Estimated by a model fitted to DFT

Within surrogate r2SCAN+rVV10, R-3 Mo3Te4(01-12) on Fm-3m Rb2PbCl6(110) (remark: this method failed a lab check: work of separation) is found to have a W_sep of 0.67 J/m². Within surrogate r2SCAN+rVV10, I4/mmm TiAl3 (001) on a Pm-3m NdCd (111) substrate is found to have a W_sep of 2.4 J/m². Within surrogate r2SCAN+rVV10, R-3m Y2C (0001) on an I41/amd Mg2NF (101) substrate (remark: this method failed a lab check: work of separation) is found to have a W_sep of 1.06 J/m². Ir(111) on Y2Si2O7(111) (thortveitite structure) was studied in surrogate r2SCAN+rVV10 (remark: this method failed a lab check: a work of adhesion's change between two substrates), where its W_sep equals 0.93 J/m². Within surrogate r2SCAN+rVV10, Pm-3m MgPd (110) on a Fd-3m SrPd2 (110) substrate is found to have a W_sep of 2.29 J/m². I41/a ZrGeO4 (001) on an Immm K2PtS2 (001) substrate was studied in surrogate r2SCAN+rVV10, where its W_sep equals 0.59 J/m². Within surrogate r2SCAN+rVV10, Fm-3m ScSb (100) on an I4/mmm ZrAl3 (001) substrate is found to have a W_sep of 1.9 J/m². Within surrogate r2SCAN+rVV10, P-31m CdAs2O6 (10-12) on a R-3c AlF3 (01-12) substrate is found to have a W_sep of 0.95 J/m². Within surrogate r2SCAN+rVV10, Pm-3m SmRh (110) on a C2/m NbSb2 (001) substrate is found to have a W_sep of 2.79 J/m². Within surrogate r2SCAN+rVV10, I4/mmm Pt2Si (100) on a Fm-3m Ba2MgWO6 (110) substrate (remark: this method failed a lab check: work of separation) is found to have a W_sep of 1.37 J/m². Pnnm CrB4 (100) on an I4/mcm BaTe2 (101) substrate was studied in surrogate r2SCAN+rVV10 (remark: this method failed a lab check: work of separation), where its W_sep equals 2.33 J/m². Within surrogate r2SCAN+rVV10, Pm-3m Pd3Sn (111) on a P42/mnm TaO2 (101) substrate is found to have a W_sep of 2.11 J/m². Ti-terminated Ti5Si3 (0001) covered by Cu (001) was studied in surrogate r2SCAN+rVV10 (remark: this method has passed no lab check, and failed one on pairs that react), where its W_sep equals 3.61 J/m². Within surrogate r2SCAN+rVV10, Pa-3 PdSb2(100) on Pbam Ca2SnO4(101) (remark: this method failed a lab check: work of separation) is found to have a W_sep of 0.8 J/m². Within surrogate r2SCAN+rVV10, Cmcm YGe (001) on a Pm-3m BaMoO3 (100) substrate is found to have a W_sep of 2.22 J/m². Within surrogate r2SCAN+rVV10, Pmmn Cu3Sn (100) on a Pnma PtSi (100) substrate is found to have a W_sep of 2.47 J/m². Within surrogate r2SCAN+rVV10, PbF2 (111) covered by Bi (0001) (remark: this method failed a lab check: a work of adhesion's change between two substrates) is found to have a W_sep of 0.29 J/m². Within surrogate r2SCAN+rVV10, I4/m Nb5Te4(110) on P-3m1 BaMg2Sb2(10-11) (remark: this method failed a lab check: work of separation) is found to have a W_sep of 0.41 J/m². Within surrogate r2SCAN+rVV10, I4/mmm In(101) on Fm-3m Cu(110) is found to have a W_sep of 2.28 J/m². P6/mmm SrAg5 (0001) on a P63/mmc Pt2B (0001) substrate was studied in surrogate r2SCAN+rVV10, where its W_sep equals 2.93 J/m². Pm-3m TaIr3 (100) on a P42/mnm IrO2 (110) substrate was studied in surrogate r2SCAN+rVV10, where its W_sep equals 4.19 J/m². Within surrogate r2SCAN+rVV10, P-6m2 NbN(10-10) on I4/m Nb4N5(100) is found to have a W_sep of 1.82 J/m². Within surrogate r2SCAN+rVV10, P4/nmm TmOI (001) on a R-3m RbNdS2 (10-14) substrate is found to have a W_sep of 0.35 J/m². Within surrogate r2SCAN+rVV10, P42/mnm Ti2N (210) on a P4/mmm Sr2Nb5O9 (001) substrate is found to have a W_sep of 2.47 J/m². P-31m CdAs2O6 (10-10) on a Fm-3m NaF (100) substrate was studied in surrogate r2SCAN+rVV10, where its W_sep equals 0.3 J/m². Cmcm YGe(010) on Pm-3m TbZn(100) was studied in surrogate r2SCAN+rVV10, where its W_sep equals 2.43 J/m². Within surrogate r2SCAN+rVV10, I-42d SiO2 (101) on a R-3 MgTiO3 (0001) substrate is found to have a W_sep of 2.04 J/m². F-43m BP (110) on a Fdd2 Au2O3 (010) substrate was studied in surrogate r2SCAN+rVV10, where its W_sep equals 3.62 J/m². Within surrogate r2SCAN+rVV10, SrHfO3 (001) covered by Ce (001) (remark: this method failed a lab check: a work of adhesion's change between two substrates) is found to have a W_sep of 1.8 J/m². P63mc CdS(0001)A on Fm-3m Li2S(111) was studied in surrogate r2SCAN+rVV10, where its W_sep equals 0.73 J/m². Within surrogate r2SCAN+rVV10, Pm-3m NiAl (110) on a Fddd RuGa2 (001) substrate (remark: this method failed a lab check: work of separation) is found to have a W_sep of 3.39 J/m². Pbcn Mo2C(101) on R-3m Ba2NF(01-12) was studied in surrogate r2SCAN+rVV10 (remark: this method failed a lab check: work of separation), where its W_sep equals 1.84 J/m².